Surrogate-model predictions for real and hypothetical materials (not simulated directly).

C₁₇H₁₄O₆Se in P1̄ was studied in ML-r²SCAN+rVV10, where its mean electron mass equals 6.5 electron masses.

Within ML-r²SCAN+rVV10, NaCaSnON in P6₃mc is found to have a mean electron mass of 0.51 electron masses.

MgRhF5 in P21/c was studied in ML-DFT-r2SCAN, where its mean electron mass equals 3.7 electron masses.

Within ML-DFT-r2SCAN, YLaO₃ in R3̄c is found to have a mean electron mass of 1.76 electron masses.

Within ML-r²SCAN+rVV10, Sb₃O₃(BO₃) in P2₁ is found to have a mean electron mass of 1.28 electron masses.

Within ML-r²SCAN+rVV10, Na₄(AlO₃)₂·3H₂O in C2/c is found to have a mean electron mass of 0.51 electron masses.

Fr₆CsSb₄H₄ in C222 was studied in ML-r²SCAN+rVV10, where its mean electron mass equals 0.52 electron masses.

K5Y2Tl3O10 in P63/mmc was studied in ML-r²SCAN, without spin-orbit coupling, over all directions, where its mean electron mass equals 0.46 electron masses.